Q: What does ML-r2SCAN+rVV10 give for NaLiCeCl6 (space group P-31c)?
A: The universal anisotropy index A^U is 0.44.

Q: What does ML-r2SCAN meta-GGA give for Ca₈Y₄Mg₃Sc₃ (space group No. 123)?
A: The universal anisotropy index A^U is 1.27.

Task: estimate the ML-r2SCAN meta-GGA result for TiAu₄Zn₂Si (space group No. 123).
Answer: universal anisotropy index A^U 4.6

Q: What does ML-r2SCAN meta-GGA give for AgCu₂O₂ (space group No. 62)?
A: The universal anisotropy index A^U is 3.5.

Q: What does ML-r2SCAN+U+rVV10 give for Ba₃YTi₇Sn₅O₂₂ (space group No. 4)?
A: The universal anisotropy index A^U is 1.13.

Q: What does ML-r2SCAN meta-GGA give for Sr3AgSbPdPt (space group R3m)?
A: The universal anisotropy index A^U is 0.46.

Task: estimate the ML-r2SCAN meta-GGA result for Ti₅Re₄Al (space group No. 83).
Answer: universal anisotropy index A^U 0.197

Q: What does ML-r2SCAN meta-GGA give for Pd₆SnBi₂ (space group No. 189)?
A: The universal anisotropy index A^U is 0.81.

Q: What does ML-r2SCAN meta-GGA give for Zr5TiN2 (space group C2)?
A: The universal anisotropy index A^U is 0.277.

Task: estimate the ML-r2SCAN meta-GGA result for Sc₆Sn₂P (space group No. 189).
Answer: universal anisotropy index A^U 0.271

Q: What does ML-r2SCAN meta-GGA give for Al₂Zn₆Si (space group No. 164)?
A: The universal anisotropy index A^U is 3.7.

Q: What does ML-r2SCAN meta-GGA give for MnNiPtMg (space group No. 1)?
A: The universal anisotropy index A^U is 1.32.